# Properties predicted by machine learning for real and hypothetical materials (not simulated directly)

the In$_{0.25}$Ga$_{0.75}$As$_{0.1875}$Sb$_{0.8125}$–Al$_{0.25}$In$_{0.75}$As heterointerface, strained to Si$_{0.75}$Ge$_{0.25}$ (001) was studied in ML-HSE06 + SOC (remark: this method failed a lab check), where its hole barrier from In$_{0.25}$Ga$_{0.75}$As$_{0.1875}$Sb$_{0.8125}$ into In$_{0.75}$Al$_{0.25}$As equals 0.96 eV.
the In$_{0.625}$Ga$_{0.375}$As$_{0.5625}$P$_{0.4375}$–AlAs heterointerface, strained to GaSb (001) was studied in ML-HSE06 + SOC (remark: this method failed a lab check), where its hole barrier from In$_{0.625}$Ga$_{0.375}$As$_{0.5625}$P$_{0.4375}$ into AlAs equals 0.23 eV.
Within ML-HSE06 + SOC, In0.9375Al0.0625As/In0.8125Al0.125Ga0.0625As on InP(001) (remark: this method failed a lab check) is found to have a hole barrier from In$_{0.9375}$Al$_{0.0625}$As into In$_{0.8125}$Al$_{0.125}$Ga$_{0.0625}$As of 0.07 eV.
the Cd$_{0.875}$Zn$_{0.125}$Se–Al$_{0.625}$In$_{0.375}$As heterointerface, strained to InP (001) was studied in ML-HSE06 + SOC (remark: this method failed a lab check), where its hole barrier from Zn$_{0.125}$Cd$_{0.875}$Se into In$_{0.375}$Al$_{0.625}$As equals -0.52 eV.